# Output of a DFT surrogate for possibly hypothetical materials (not simulated directly)

[ML-r²SCAN] body-centered cubic molybdenum, silicon dissolved at low concentration: solution enthalpy referenced to the pure solute element = -0.54 eV
[ML-r²SCAN] HfC2 [R-3], (0001) surface: r²SCAN ΔE_ads(H) = -0.11 eV